Rough figures, taken from calculations and perturbed at random.

At the approximate DFT-r2SCAN level, the E(d = 4.0 Å) − E(nearest pair) for q = +2 (lowest found) for F on O's site next to Ge on Y's site in cubic Y2O3 (Ia-3) is about 0.59 eV.
Going by approximate DFT-r2SCAN, the E(d = 3.56 Å) − E(nearest pair) for q = -2 (lowest found) for the Be<sub>C</sub>–Sn<sub>C</sub> pair in cubic C (Fd-3m) should be about -1.23 eV.
[approximate DFT-r2SCAN] The E(d = 4.65 Å) − E(nearest pair) for q = -2 (lowest found) for the Ca<sub>La</sub>–N<sub>O</sub> pair in rhombohedral AlLaO<sub>3</sub> is 0.11 eV.
For In on Ge's site next to In on Ge's site in diamond-cubic Ge (Fd-3m), the E(d = 5.68 Å) − E(nearest pair) for q = -2 (lowest found) at the approximate DFT-r2SCAN level of theory is -0.8 eV.
Checked the approximate DFT-r2SCAN E(d = 4.37 Å) − E(nearest pair) for q = +2 (lowest found) for the S<sub>N</sub>–Si<sub>Al</sub> pair in 2H-AlN and got -0.2 eV.
Result for the N<sub>O</sub>–Sr<sub>La</sub> pair in A-La<sub>2</sub>O<sub>3</sub>, approximate DFT-r2SCAN level, E(d = 5.15 Å) − E(nearest pair) for q = -2 (lowest found): -0.06 eV.
